ML-hybrid DFT (HSE06) gives Ba$_{3}$O$_{4}$Pt in #15 a birefringence of 0.086.
ML-DFT (r2SCAN) gives Mg5Pd4Ag in P4/mmm a highest plasma frequency of 7.07 eV.